ML estimates (not simulated directly).

MoO2Cl2 in Cc / ML-r2SCAN+rVV10 and r2SCAN / largest clamped film e31f: 0.67 C/m²